Estimated by a model fitted to DFT

Crystal  Method  Remark  Result
cubic TbZn(100)/tetragonal Co₂B(211)  surrogate r²SCAN+rVV10  -  ideal work of separation (W_sep) 3.89 J m⁻²
Cr(110) on CaF2(110) (fluorite structure)  surrogate r²SCAN+rVV10  this method failed a lab check: a work of adhesion's change between two substrates  separation work 0.84 J m⁻²